Output of a DFT surrogate for real and hypothetical materials

the ZnₓCd₁₋ₓSe (x = 0.1875)–In₀.₁₂₅Al₀.₈₇₅As₀.₉₃₇₅Sb₀.₀₆₂₅ heterointerface, (001) orientation, at the in-plane lattice constant of InP was studied in ML-HSE06 + SOC (remark: this method failed a lab check), where its electron barrier from the first layer into the second layer equals 0.83 eV.
Within ML-HSE06 + SOC, AlAs0.375P0.625/AlAs0.0625P0.9375 on GaP(001) (remark: this method failed a lab check) is found to have an electron barrier from the first layer into the second layer of -0.03 eV.
the GaAs–Hg₀.₄₃₇₅Zn₀.₁₂₅Mg₀.₄₃₇₅S₀.₇₅Te₀.₂₅ heterointerface, (001) orientation, at the in-plane lattice constant of InP was studied in ML-HSE06 + SOC (remark: this method failed a lab check), where its electron barrier from the first layer into the second layer equals -0.16 eV.
Within ML-HSE06 + SOC, the GaSb–InₓAl₁₋ₓAs (x = 0.8125) heterointerface, (110) orientation, at the in-plane lattice constant of InAs (remark: this method failed a lab check) is found to have an electron barrier from the first layer into the second layer of -0.79 eV.
Within ML-HSE06 + SOC, the InₓGa₁₋ₓAs (x = 0.375)–AlAs₁₋ₓSbₓ (x = 0.6875) heterointerface, (001) orientation, at the in-plane lattice constant of In₀.₃₇₅Al₀.₆₂₅As (remark: this method failed a lab check) is found to have an electron barrier from the first layer into the second layer of 0.75 eV.
Si0.09375Ge0.90625/CdS on InP(001) was studied in ML-HSE06 + SOC (remark: this method failed a lab check), where its electron barrier from the first layer into the second layer equals -0.16 eV.
Within ML-HSE06 + SOC, the In₀.₃₇₅Ga₀.₆₂₅As₀.₃₁₂₅P₀.₆₈₇₅–Si₀.₅Ge₀.₃₇₅Sn₀.₁₂₅ heterointerface, (110) orientation, at the in-plane lattice constant of GaAs (remark: this method failed a lab check) is found to have an electron barrier from the first layer into the second layer of -0.23 eV.
In0.125Al0.6875Ga0.1875N/In0.25Ga0.75N on Al0.8125Ga0.1875N(0001) was studied in ML-HSE06 + SOC (remark: this method failed a lab check), where its electron barrier from the first layer into the second layer equals -1.06 eV.